Estimated by a model fitted to DFT

ordered crystalline IGZO, Bi diffusing interstitially, net charge +5 by estimated HSE06 -> migration barrier 2.05 eV